HfZrSc2Al3Cu2 (C2/c) | ML-r²SCAN | modulus of rigidity (G): 63 GPa
KNa3Ge4O10 (C2/m) | ML-r2SCAN+rVV10 | modulus of rigidity (G): 31.0 GPa